Estimates, from a fitted model

# ML-estimated highest phonon frequency [wavenumbers]; ML-estimated enthalpy of formation ΔH_f [eV/atom]; ML-estimated modulus of compression [GPa]
Ni2GeN4 900, 0.05, 187
BeSn3Br14 490, -0.85, 9.3
La1.9Eu0.1WO6 890, -3.21, 122
Al4Pd3S16 (space group C2/m) 490, -0.71, 34.7
PBrO 990, -1.07, 11.0
FeHBr2 1200, -0.60, 19.4
KNbGe3O9 990, -2.20, 60
ScFeSi2O7 1100, -3.00, 144
Rb2LiO(CAs)6 1800, 0.12, 15.7
V2CaSnO7 960, -2.58, 67
TaAg3S4 400, -0.54, 24.2
Si0.62Ge0.38 480, -0.05, 89
ZnH2S2O8 2500, -1.49, 37.4
Na3TbV2O8 910, -2.69, 64
Ta0.9As0.1F5 (space group C2/m) 840, -3.21, 13.1
WH8Br6N2 2300, -0.55, 12.9
Gd8Mn3O8 440, -2.70, 111
Nb3P 410, -0.69, 209
Ba2Y4ZnPtO10 690, -3.13, 145
MnAg2F8 (space group Pnma) 650, -1.72, 29.3
CrV4S8 430, -1.09, 85
RbPOF4 1100, -2.93, 17.1
K2Hg2TeCl8 310, -1.21, 15.1
Ba2Cu(ClO)2 (space group I4/mmm) 480, -2.41, 56
Fe2Si2MoO10 1100, -2.30, 97
BaZnS2O8 1200, -2.14, 52
Cs2PtSi2 (space group P-3m1) 650, -0.39, 28.1
VGaO2 630, -2.10, 153
K3Rb2MnCl7 230, -2.12, 19.2
KPH6 2100, -0.09, 9.8
NAg4ClO4 (space group I41/a) 1200, -0.23, 43.1
ZrPCl (space group R-3m) 370, -1.70, 33.1